None of the values below was calculated or measured; each is a machine-learned estimate of what the named method would yield. Some random noise has been added.

The estimated HSE06 functional places the pair binding energy for a defect pair in diamond with substitutional Sr next to a single Pd atom replacing C (remark: all defects neutral) at 2.08 eV.
For a system consisting of one Ru atom in an interstitial position and the C_O substitutional defect side by side in HfSiO4, the estimated HSE06 defect binding energy (pair and separate parts all uncharged, positive means bound) is 5.4 eV.
Question: For β-Ga2O3 containing substitutional Sb on the O site and Te at a site normally held by O as nearest neighbours (remark: all defects neutral), what is the defect-pair binding energy in estimated HSE06? Answer: about -0.2 eV.
The estimated HSE06 binding energy for the Co_B substitutional defect with the Br-on-N substitution as its nearest neighbour in BN (P63/mmc) (remark: all defects neutral) is about 5.0 eV.
The estimated HSE06 prediction for the pairwise binding energy of the Ga-on-Al substitution paired with Au at an interstitial site at nearest-neighbour distance in zinc-blende AlAs (remark: all defects neutral) is -0.1 eV.
